Estimates, from a fitted model

# ML-estimated volume per atom [Å³]; ML-estimated Debye temperature θ_D [K]; ML-estimated rigidity modulus [GPa]
In7O10: 12.90 421 65
CdEr2O4: 14.49 339 53
NaHo(Te2S5)2: 26.3 192 12.2
Na4Ta9C6O39: 12.63 366 42.0
RbEr2Tl3Se5: 29.6 160 19.2
Ba0.46Mn0.54GeN2: 14.04 436 65
Rb3Al2F9: 15.27 313 20.4
H8C4SeCl4O2: 13.62 209 4.93